Machine-learning estimates for real and hypothetical materials (not first-principles results).

LaRhSi₃ in I4mm | ML-r²SCAN | intrinsic resistivity at 300 K: 26.9 uOhm cm
film of Rh (001) on corundum-type Ga₂O₃ (01−12) | ML-r2SCAN+rVV10 with HSE06 band edges | Schottky barrier to the conduction band: 1.62 eV
Si₂C₃ in Fd-3m | ML-r²SCAN | mean linear CTE at room temperature: 2.8 ×10⁻⁶ K⁻¹
BeRh₂S₄ in Fd-3m | ML-r²SCAN | shear modulus of elasticity: 61 GPa
GdAg₁₆Al₇B₈S₃₂ in I-4 | ML-r²SCAN | B_0: 77 GPa
AlClS in R-3m | ML-r2SCAN+rVV10 | shear modulus of elasticity: 17.5 GPa
monoclinic HfS₃ (001)/orthorhombic BaTiO₃ (100) stack | ML-r2SCAN+rVV10 with HSE06 band edges | valence band offset of the film with respect to the substrate: 0.09 eV
Cmc21 Ge2ON2(010) on P42/nmc HfO2(101) | ML-r2SCAN+rVV10 with HSE06 band edges | valence band offset of the film with respect to the substrate: 0.90 eV
ZnNiFeGaO5 in P3m1, (10-10) surface, from the bulk band edges | ML-HSE | ionisation energy: 6.43 eV
Ca(111) on TaN-ended TaN(11−21) (ε-TaN structure) | ML-r2SCAN+rVV10 (remark: this method failed a lab check) | work of interfacial separation per unit area: 2.11 J m⁻²
monoclinic Bi₂Se₃O₁₀ (11-1)/TiO₂ (101) (P4₂/mnm) stack | ML-r2SCAN+rVV10 with HSE06 band edges | valence band offset of the film with respect to the substrate: -0.75 eV
Li2SnBiP in P21/m, (100) surface | ML-r2SCAN+rVV10 | specific surface energy: 0.40 J m⁻²
GaMoO₂ in C2/m | ML-r²SCAN | bare plasma frequency ω_pl: 3.38 eV
amorphous S₅₉Si₁₉Bi₁₃Se₉ | ML-HSE (remark: a learned potential made the glass) | estimated electronic band gap ignoring tail states: 2.82 eV
Ba₆SrZr(BO₃)₆ in R-3, lanthanum-for-strontium substitution | ML-r2SCAN with HSE06 band edges (remark: further charges may be stable) | ε(+1/0) − E_v: 4.72 eV
amorphous Te₄₃Sb₃₄As₂₃ | ML-r2SCAN+rVV10 (remark: a learned potential made the glass) | E_form: 0.06 eV atom⁻¹